At the ML-HSE06+SOC level, Ga0.625In0.375P/In0.1875Al0.375Ga0.4375As, pseudomorphic on GaAs(001) (remark: this method failed a lab check) shows a hole barrier from the first layer into the second of -0.31 eV. According to ML-DFT-r2SCAN, the NaLi2PO4 (100) surface (#62) has a surface energy of 0.63 J/m². At the ML-DFT-r2SCAN level, the Ta3Ti3Co2B (30-32) surface (#189) shows a work function of 4.04 eV. At the ML-r2SCAN+rVV10 level, Zn3BeS4 (#31) shows a predicted band gap of 3.50 eV. According to ML-DFT-r2SCAN, PbZr2O2 (#164) has a shear modulus of 46.1 GPa. At the ML-DFT-r2SCAN level, K3LaF7 (#8) shows a predicted band gap of 1.20 eV. At the ML-DFT-r2SCAN level, the MgAlON (100) surface (#29) shows a surface energy of 1.90 J/m². At the ML-r2SCANh level, Ca2ZnAsP (#36) shows an electronic permittivity of 8.3. At the ML-DFT-r2SCAN level, ordered In0.4Al0.6 (#166) shows a predicted band gap of 0.00 eV. According to ML-r2SCAN+U, the Ni2MoO4 (001) surface (#64) has an ionization potential of 5.23 eV. According to ML-r2SCAN with HSE06's shift, melt-quenched amorphous bismuth-antimony-tellurium (16 at.% Bi, 9 at.% Sb and 75 at.% Te) (remark: a learned potential made the glass; this method failed a lab check) has a predicted Tauc gap of 0.64 eV. According to ML-DFT-r2SCAN, HfTh3O8 (#2) has a static permittivity of 22.2. According to ML-DFT-HSE06, Tl3Y2BiSe6 (#12) has a predicted band gap of 1.20 eV. At the ML-DFT-r2SCAN level, Pt3In deposited on AlGaAs2(001) shows an interface energy of 0.09 J/m². At the ML-r2SCAN+rVV10 level, TlSnS3 (P-1) shows a predicted band gap of 1.32 eV. At the ML-DFT-r2SCAN level, V12Al3As (#47) shows an energy of formation of -0.26 eV per atom. At the ML-r2SCAN+rVV10 level, Na2BiYS4 (#31) (remark: without LO-TO splitting) shows a top optical phonon of 293 cm⁻¹. At the ML model of a dielectric-dependent hybrid+SOC level, Bi0.5Y0.5ScO3/Sr0.5Ba0.5TiO3, pseudomorphic on LSAT(001) (remark: this method failed a lab check) shows a hole barrier from the first layer into the second of 0.88 eV. According to ML-HSE06+SOC, In0.3125Ga0.6875As0.0625Sb0.9375/In0.1875Al0.5Ga0.3125P0.1875Sb0.8125, pseudomorphic on InP(001) (remark: this method failed a lab check) has a hole barrier from the first layer into the second of 0.44 eV. At the ML-r2SCAN with HSE06 band edges level, the chlorine self-interstitial (Cl_i) in Li6MgCl8 (#225) (remark: further charges may be stable) shows a transition level above valence band (+1/0) of 2.32 eV. According to ML-DFT-r2SCAN, NaAlPo2 (I-42d) has an energy of formation of -0.58 eV per atom. According to ML-DFT-HSE06, an antimony interstitial (Sb_i) in Bi2O2Se (#15) (remark: further charges may be stable) has a transition level above valence band (+1/0) of 1.50 eV. At the ML-DFT-r2SCAN level, Ca2BeN2 (#12) shows a bulk modulus of 79 GPa. According to ML-DFT-r2SCAN, amorphous iron-cobalt-boron (50 at.% Fe, 22 at.% Co and 28 at.% B) (remark: a learned potential made the glass) has a density of 7.47 g/cm³. According to ML-DFT-r2SCAN, amorphous SiO2/HfO2 with a mixed-oxide dipole layer (75% Li, 25% Tb) (remark: a learned potential made the glass; this method failed a lab check; the HfO2 is largely crystalline) has a threshold shift of -0.766 V. At the ML-DFT-r2SCAN level, YRuSi (#129) shows a resistivity at 300 K of 39.4 μΩ cm. At the ML-DFT-r2SCAN level, BaRh on amorphous Al2O3 (remark: a learned potential made the glass) shows a unrelaxed work of separation of 1.73 J/m². At the ML-DFT-r2SCAN level, Zn3O2S (#169) shows a hole mass of 1.68 m_e. According to ML-r2SCAN+rVV10, the Dy–Mg exchange defect in DyMgTlS4 (#157) (charge: 0) has an energy to exchange two nearby atoms of 0.47 eV. At the ML-DFT-r2SCAN level, largely disordered CdPt on top of a-HfO2 (remark: a learned potential made the glass; this method failed a lab check) shows an effective work function of 4.54 eV. According to ML-DFT-r2SCAN, the Ra2Hf2U4N9 (201) surface (#25) has a work function of 2.30 eV. At the ML-r2SCAN+rVV10 with HSE06 band edges level, Au(001) on Y2O3(110) (bixbyite structure) shows an electron barrier of 3.16 eV.